Neural-network predictions for known or invented materials (not calculations)

1. YScRhGe (F-43m): ML-r²SCAN predicted band gap with spin-orbit coupling 0.00 eV